Rough figures, taken from calculations and perturbed at random.

Approximate r2SCAN+rVV10 with HSE06 band edges | an InOBr/WSe2 van der Waals heterostructure | conduction band offset (top layer relative to the bottom layer) | about -0.6 eV
Within approximate r2SCAN meta-GGA, the transition level ε(+1/0) measured from the VBM for a complex of an Al substitutional on Ge and an O monovacancy in alpha-quartz GeO2 (P3_121) comes to about 2.81 eV.
What does approximate r2SCAN meta-GGA give for the grain boundary segregation free energy of a solid solution of beryllium in molybdenum at a temperature of 900 K? about -1.3 eV.
In the approximate HSE06 hybrid DFT description of a complex of an In substitutional on Sn and an O monovacancy in rutile SnO2 (P4_2/mnm), the E_bind for neutral pair from neutral constituents (positive if bound) is 2.7 eV.
The transition level ε(0/-2) measured from the VBM obtained with approximate PBE0 for a complex of an interstitial H atom and an interstitial H atom in cubic Y2O3 (Ia-3) is about 4.14 eV.
In this work, the E_bind for (B_C-S_C)^{0} from B_C^{-1} + S_C^{+1} (positive if bound) for a complex of a B substitutional on C and a S substitutional on C in 4H-SiC (P6_3mc) at the approximate HSE06 hybrid DFT level is about 0.8 eV.
Property: interfacial segregation energy relative to bulk GaP; system: the GaP/Si(001) interface containing Na interstitials (sheet concentration of 1.69×10¹⁴ atoms/cm²); approximate r2SCAN meta-GGA value: -0.24 eV.
